The following values are all machine-learning estimates of the named functional's results, rather than calculations or measurements. Some random noise has been added.

We report the ML-HSE06 hybrid DFT binding energy (positive if they attract) (between neutral defects) for a vacancy on the Si sublattice next to an Ag interstitial defect in zinc-blende Si0.5Ge0.5 (#216, atomically ordered alloy) as about 3.5 eV.
The entry for a vacancy decorated with three P and one B on adjacent substitutional sites in silicon (remark: all defects neutral) records the ML-HSE06 hybrid DFT overall binding energy as 6.2 eV.
For a monovacancy with four B substituted in its first shell in diamond-cubic Ge (Fd-3m) after capturing B at an interstitial site, ML-HSE06 hybrid DFT gives the incremental binding energy (separate cluster and interstitial minus the combined complex, all neutral) as about 3.4 eV.
The interstitial-to-cluster binding energy for a cluster of one As substituted next to a vacancy in Ge after capturing an extra Au atom between lattice sites (remark: all defects neutral), according to ML-HSE06 hybrid DFT, is 4.3 eV.
The ML-HSE06 hybrid DFT data give the association energy (neutral defects, positive = bound) for the Li–Be complex (Li_Ge–Be_Ge) in Ge as 0.81 eV.
For the (Al_Si + Nbᵢ) complex in diamond cubic silicon, we find the ML-HSE06 hybrid DFT pair binding energy (neutral defects, energy cost of separating the pair) to be about 1.4 eV.
In ML-HSE06 hybrid DFT, the Eb (neutral pair from neutral constituents, isolated defects minus complex) associated with the (Be_Si + Mg_Si) complex in diamond cubic Si (Fd-3m) is 1.60 eV.
The table lists the ML-HSE06 hybrid DFT complex binding energy (energy cost of separating the pair) for neutral pair from neutral constituents for a substitutional F impurity adjacent to a substitutional Ti impurity in diamond-cubic Ge (Fd-3m) as 2.3 eV.
For a complex of In at the Si position and Na at the Ge position in zinc-blende Si0.5Ge0.5 (F-43m, alloy in an ordered configuration), the binding energy Eb for neutral pair from neutral constituents (energy released on pairing) expected from ML-HSE06 hybrid DFT is 1.1 eV.
The ML-HSE06 hybrid DFT value of the binding energy (positive if they attract) (between neutral defects) for the Al_i–As_Ge center in zinc-blende Si0.5Ge0.5 (No. 216, ordered alloy structure) is about 0.7 eV.
We report the ML-HSE06 hybrid DFT binding energy (positive if they attract) (between neutral defects) for a defect pair of F on a lattice site and Sr on a lattice site in Ge as 3.8 eV.
The entry for interstitial N next to interstitial Zn in diamond cubic Si (Fd-3m) records the ML-HSE06 hybrid DFT binding energy (positive if bound) for neutral pair from neutral constituents as 2.2 eV.
The binding energy (positive if they attract) (between neutral defects) that ML-HSE06 hybrid DFT assigns to Ca on Ge's site next to W on Ge's site in diamond-cubic Ge (Fd-3m) is about 1.9 eV.
The ML-HSE06 hybrid DFT functional places the binding energy E<sub>b</sub> (neutral pair from neutral constituents, energy released on pairing) for the Pd-Pd pair (Pd<sub>Ge</sub>–Pd<sub>Ge</sub>) in diamond-cubic germanium (Fd-3m) at about 0.3 eV.
The value we adopt for the ML-HSE06 hybrid DFT binding energy (positive if they attract) (between neutral defects) of a pair made of an interstitial Mn atom and a substitutional Li atom (Mn(i)–Li(Si)) in diamond cubic silicon (Fd-3m) is 2.4 eV.
Going by ML-HSE06 hybrid DFT, the Eb for neutral defects (energy cost of separating the pair) for the Co_i-C_i complex in zinc-blende Si0.5Ge0.5 (an ordered alloy) should be 1.36 eV.
The binding energy (positive if they attract) (between neutral defects) that ML-HSE06 hybrid DFT assigns to Ti on Ge's site next to interstitial Nb in diamond-cubic Ge (Fd-3m) is 1.71 eV.
